Properties predicted by machine learning for known or invented materials

With ML-DFT-r2SCAN, we obtain for amorphous Al0.52Hf0.48OxNy (N/(N+O) = 0.54) (remark: a learned potential made the glass) a total dielectric constant (electronic + ionic) of 16.8.

With ML-r2SCAN+rVV10 with HSE06 band edges, we obtain for Zn on Cd's site in CdZnS2 in I-42d (in the growth that favours it most) (remark: further charges may be stable) a defect formation energy at mid-gap of 0.05 eV.

With an ML model of a learned potential, we obtain for amorphous Ga17S16Sb24Se43 a mass per unit volume of 4.81 g/cm³.

With ML-r2SCAN+rVV10 with HSE06 band edges, we obtain for Im-3m Fe(110) on P4/nmm WO3(001) (remark: this method failed a lab check) a φBn of -0.82 eV.

With ML-DFT-r2SCAN, we obtain for La3TeAs4Au4 in P63/mmc, No. 194 a predicted band-gap energy of 0.00 eV.

With ML-DFT-r2SCAN, we obtain for La4Tb2Ge4Au7 in Imm2, No. 44 a formation energy from the elements of -0.93 eV per atom.

With ML-DFT-HSE06, we obtain for Mg4GeSi in R-3m a formation energy from the elements of -0.29 eV per atom.

Calculations on amorphous As70Te19S11 with ML-r2SCAN+rVV10 (remark: a learned potential made the glass) yield a density (d) of 4.77 g/cm³.

With ML-DFT-r2SCAN, we obtain for AuNiNb in Cmcm, No. 63 a free-carrier plasma frequency of 4.19 eV.

Calculations on an interstitial Br atom in Sn2Zn2SbP3 in C2, No. 5 with an ML model of the study of a defect (r2SCAN+rVV10, against HSE06's band edges) (remark: further charges may be stable) yield a defect formation energy for a midgap Fermi level, minimized over the allowed atomic chemical potentials of 3.24 eV.

Calculations on an a-La0.9Zn0.1O1.45/4H-SiC gate stack with ML-r2SCAN with hybrid band edges (remark: a learned potential made the glass; this method failed a lab check) yield an electron tunneling barrier of 0.03 eV.

Calculations on a (2-1-12)-oriented surface of In2Ni6O9 in P-31m, No. 162 with ML-r2SCAN+U yield an E_vac − E_VBM of 5.26 eV.

Calculations on CoGe12Pd2Ru9Au6 in Pmm2 with ML-DFT-r2SCAN yield a formation energy from the elements of -0.18 eV per atom.

With ML-r2SCAN with hybrid band edges, we obtain for an a-Hf0.6Nb0.4O2.2/monolayer tungsten diselenide gate stack (remark: a learned potential made the glass; this method failed a lab check) an electron tunneling barrier of 0.30 eV.

With ML-r2SCAN+rVV10, we obtain for monolayer titanium trisulfide in contact with palladium(110) an ideal work of separation (unrelaxed) of 1.84 J m-2.

With ML-r2SCAN+rVV10, we obtain for amorphous Ag18Ge38S44 (remark: a learned potential made the glass) a modulus of elasticity in tension of 41.8 GPa.

Calculations on the osmium(0001)–thorium dioxide (110) interface with ML-r2SCAN+rVV10 (remark: this method failed a lab check) yield an interfacial cleavage energy of 1.14 J m-2.

With ML-r2SCAN+rVV10, we obtain for monolayer MoSSe (S side down) on Ca2N an ideal work of separation (unrelaxed) of 1.81 J m-2.

Calculations on Ca2ZrO4 in C2/m with ML-DFT-r2SCAN yield an ε∞ (r2SCAN) of 3.57.

With ML-r2SCAN+U, we obtain for Mn3(SeO3)3·H2O in P-1, No. 2 a predicted band-gap energy of 3.17 eV.

Calculations on Mg2ON5 in P3121, No. 152 with ML-DFT-r2SCAN yield a predicted band-gap energy of 1.45 eV.

Calculations on Zr5Te4 on Si(001), with segregated C with ML-DFT-r2SCAN yield an interface energy E_int of 0.73 J m-2.

Calculations on ReMo5TbSe2S6 in P1, No. 1 (temperature: 300) with ML-DFT-r2SCAN yield a directionally averaged lattice thermal conductivity κl at room temperature for a monoisotopic composition (Peierls–Boltzmann equation, r2SCAN) of 1.81 W/(m K).

Calculations on Ru5Cu2Au in I4/mmm with ML-DFT-r2SCAN yield a bulk elastic modulus of 242 GPa.